# Predictions of a model fitted to DFT for possibly hypothetical materials (not calculations)

| Formula | Space group | Method | Remark | Result |
|---|---|---|---|---|
| interface of BaTiO3 with BaxPb1−xSnO3 (x = 0.5), coherently strained to (001)-oriented SrSnO3 | - | an ML model of a dielectric-dependent hybrid with spin–orbit coupling | this method failed a lab check | conduction band discontinuity ΔEc (positive if higher in the second layer) -0.26 eV |
| Fe5Sb3 | P321, No. 150 | ML-PBEsol | - | bulk resistivity at room temperature 81 μΩ cm |
| a-Si33Ge24Te26Se17 | - | ML-r2SCAN | a learned potential made the glass | zero-frequency dielectric constant 14.4 |
| Ti4Zn6SeO16 | Fd-3m | ML-HSE06 | - | estimated Eg 3.69 eV |